Estimated by a model fitted to DFT

| Compound | Symmetry | Case | Method | Remark | Result |
|---|---|---|---|---|---|
| h-BN | P63/mmc | Mn on B's site next to N on B's site | surrogate HSE06 | shallow levels aren't counted | E(+2/+1) − E_VBM 0.64 eV |
| A-La2O3 | - | complex of a single La vacancy and substitutional Zn on the La site at nearest-neighbour separation | estimated HSE06 | shallow levels aren't counted | ε(-2/-4) referenced to the valence band edge 1.82 eV |
| sphalerite (zinc(II) sulfide) | - | hydrogen interstitial neighboring a vanadium interstitial | estimated HSE06 hybrid DFT | shallow levels aren't counted | (2+/+) thermodynamic transition level above the valence band edge 1.17 eV |
| diamond cubic Si | - | oxygen in place of one silicon atom beside gold in place of one silicon atom | estimated HSE06 | shallow levels aren't counted | transition level above valence band (+1/0) 0.52 eV |
| tetragonal SrTiO3 | - | 1NN complex of the La_Sr substitutional defect with a single C interstitial | surrogate HSE06 | shallow levels aren't counted | +2/+1 level relative to the VBM 2.73 eV |
| m-HfO2 | - | nearest-neighbour pair of K at an interstitial site and Cu at an interstitial site | ML-HSE06 | shallow levels aren't counted | ε(+4/+3) − E_V 0.44 eV |
| cubic CeO2 | - | single Ag atom replacing Ce paired with one H atom in an interstitial position at nearest-neighbour distance | ML-HSE06 | shallow levels aren't counted | thermodynamic 0/-1 level above the valence band 1.19 eV |
| hexagonal GaN | - | Fe_i-Li_i pair | ML-predicted HSE06 | shallow levels aren't counted | transition level above valence band (+3/+2) 0.48 eV |